Within ML-DFT (r2SCAN), SrInGa in P-6m2 is found to have a plasma frequency of 3.2 eV.
Y2Sc2BiAs in I4mm was studied in ML-DFT (r2SCAN), where its plasma frequency equals 2.5 eV.
Within ML-DFT (r2SCAN), Co2NB2 in I4/mmm is found to have a plasma frequency of 4.0 eV.
La2In5Ga2Ir2Pd in Immm was studied in ML-DFT (r2SCAN), where its plasma frequency equals 3.6 eV.
Within ML-r2SCAN+rVV10, Ba3Ag3Te6Pd6S in Imm2 is found to have a plasma frequency of 2.2 eV.
Within ML-DFT (r2SCAN), UW6Se8 in R-3 is found to have a plasma frequency of 0.9 eV.
Within ML-DFT (r2SCAN), Ba4RhMg in C2/c is found to have a plasma frequency of 1.8 eV.
Within ML-DFT (r2SCAN), YPtAuAl in I4mm is found to have a plasma frequency of 5.1 eV.
Within ML-DFT (r2SCAN), WAl4 in Cm is found to have a plasma frequency of 2.2 eV.
Ti7BeAl8Co8Pd8 in I-4m2 was studied in ML-DFT (r2SCAN), where its plasma frequency equals 2.4 eV.
Within ML-DFT (r2SCAN), Sc8C3P2 in C2/m is found to have a plasma frequency of 1.7 eV.
Ti20V3Te8Mo2S12 in Cm was studied in ML-DFT (r2SCAN), where its plasma frequency equals 1.4 eV.
Within ML-DFT (r2SCAN), LuTe2 in I4/mmm is found to have a plasma frequency of 5.4 eV.
Within ML-DFT (r2SCAN), V3Pd5 in Cmmm is found to have a plasma frequency of 2.6 eV.
Within ML-DFT (r2SCAN), SrAl2Zn3 in C2/m is found to have a plasma frequency of 4.3 eV.
Within ML-DFT (r2SCAN), PdRh3Hf2 in Im-3 is found to have a plasma frequency of 3.4 eV.